Bi₄Ge₃La₂Sn in Immm, #71 was studied in ML-r2SCAN, where its bulk modulus equals 54 GPa.